Surrogate-model predictions

quartz-type GeO2, complex of a C_O substitution and a vacant oxygen site
functional: ML-estimated HSE06
remark: shallow levels aren't counted
transition level above valence band (0/-1): 4.35 eV

monoclinic Ga2O3, Si_Ga-N_i pair
functional: ML-predicted HSE06
remark: shallow levels aren't counted
transition level above valence band (+2/+1): 1.93 eV

4H-SiC (P63mc), extra N atom between lattice sites as a nearest neighbour of Sc substituting for Si
functional: ML-predicted HSE06
remark: shallow levels aren't counted
thermodynamic 0/-1 level above the valence band: 1.58 eV

HfO2 (Pca21), one F atom in an interstitial position in the first coordination shell of a single Sn atom replacing Hf
functional: ML-estimated HSE06
remark: shallow levels aren't counted
thermodynamic -1/-3 level above the valence band: 4.6 eV

rutile TiO2 (P42/mnm), Mn_i interstitial beside Nb replacing a Ti atom
functional: ML-predicted HSE06
remark: shallow levels aren't counted
+2/+1 charge-state transition energy above the VBM: 2.79 eV

hafnon, HfSiO4, In occupying one Si site immediately neighbouring Ga at a site normally held by Hf
functional: ML-HSE06
remark: shallow levels aren't counted
0/-1 level, VBM-referenced: 0.97 eV

HfZrO4 (Pc), nearest-neighbor pair of Si substituting for O and C replacing a Zr atom, an ordered alloy
functional: ML-estimated HSE06
remark: shallow levels aren't counted
transition level for +7/+6 relative to the VBM: 0.14 eV

bixbyite Y2O3, interstitial K in the first coordination shell of one Lu atom in place of a host Y atom
functional: estimated HSE06
remark: shallow levels aren't counted
energy of the +1/0 transition above the valence band top: 5.26 eV

diamond cubic Si, manganese interstitial next to interstitial nickel
functional: surrogate HSE06
remark: shallow levels aren't counted
location of ε(+2/+1) above the valence band edge: 0.3 eV

2H-WSe2, substitutional Zr on the W site and the Ta_W substitutional defect on neighbouring sites
functional: ML-HSE06
remark: shallow levels aren't counted
location of ε(-2/-3) above the valence band edge: 1.02 eV

zinc-blende InP, Be on In's site next to F on P's site
functional: ML-HSE06
remark: shallow levels aren't counted
ε(+1/-1) − E_V: 1.25 eV

alpha-Al2O3 (R-3c), Na_Al substitutional defect paired with F on the O sublattice at nearest-neighbour distance
functional: ML-predicted HSE06
remark: shallow levels aren't counted
+1/0 level, VBM-referenced: 0.87 eV

rhombohedral LaAlO3, Fe on Al's site next to interstitial F
functional: surrogate HSE06
remark: shallow levels aren't counted
ε(+2/+1) referenced to the valence band edge: 0.35 eV

bixbyite In2O3 (Ia-3), complex of As replacing an O atom and a V_O vacancy
functional: ML-estimated HSE06
remark: shallow levels aren't counted
thermodynamic +5/+3 level above the valence band: 0.95 eV

BN (F-43m), single Sn atom replacing B adjacent to one Nb atom in place of a host B atom
functional: estimated HSE06
remark: shallow levels aren't counted
E(+1/0) − E_VBM: 4.36 eV

wurtzite GaN, Hf replacing a Ga atom paired with a Cu_i interstitial
functional: ML-predicted HSE06
remark: shallow levels aren't counted
location of ε(+2/0) above the valence band edge: 2.5 eV

diamond-cubic Ge, gold substituting for germanium beside substitutional gold on the germanium sublattice
functional: surrogate HSE06
remark: shallow levels aren't counted
ε(0/-1) referenced to the valence band edge: 0.29 eV

InGaZnO4 (P2/m), N at an interstitial site as a nearest neighbour of the Zn_Ga substitutional defect, an ordered alloy
functional: surrogate HSE06
remark: shallow levels aren't counted
transition level above valence band (0/-1): 2.28 eV

monoclinic ZrO2 (P21/c), Ni at an interstitial site adjacent to one N atom in place of a host O atom
functional: surrogate HSE06
remark: shallow levels aren't counted
position of the +5/+4 level above the VBM: 1.15 eV

tetragonal rutile SnO2, nearest-neighbour pair of Mg on the Sn sublattice and one Al atom in place of a host Sn atom
functional: ML-HSE06
remark: shallow levels aren't counted
transition level above valence band (-1/-2): 1.55 eV

zinc-blende ZnSe, interstitial O beside a Hf atom occupying a Zn site
functional: ML-estimated HSE06
remark: shallow levels aren't counted
+2/+1 level relative to the VBM: 1.99 eV

bixbyite Sc2O3, W occupying one Sc site in the first coordination shell of one Al atom in place of a host Sc atom
functional: surrogate HSE06
remark: shallow levels aren't counted
-2/-3 charge-state transition energy above the VBM: 5.61 eV

zinc-blende AlAs, F at an As site paired with an extra, interstitial F atom
functional: ML-predicted HSE06
remark: shallow levels aren't counted
thermodynamic charge transition level (+1/-1) from the valence band: 1.61 eV

2H-MoS2 (P63/mmc), Ga occupying one Mo site immediately neighbouring substitutional Cl on the S site
functional: estimated HSE06
remark: shallow levels aren't counted
ε(0/-1) above the valence band maximum: 0.05 eV